Estimates, from a fitted model

For each compound: ML-estimated formation enthalpy [eV/atom]; ML-estimated bulk modulus K [GPa]; ML-estimated polycrystalline Young's modulus [GPa]; ML-estimated melting point [K]
intermetallic Mo₅Ni₃ = -0.06, 260, 295, 1839
cesium rhenium bromide (Cs₂ReBr₆) = -1.3, 13, 16.5, 908
scandium carbide (Sc₅C₃) = -0.72, 110, 143, 2166
BaBr₂H₁₂O₆ (P321, no. 150) = -1.3, 21, 24.7, 543
TaBr3 = -1.0, 20, 31.8, 888
rubidium scandium bismuth bromide (RbScBi₂Br₁₀) = -1.2, 13, 17.4, 698
Ag7SbS6 = -0.16, 42, 30.5, 979
Fe₂SnO₄F₂ = -2.0, 130, 165, 1426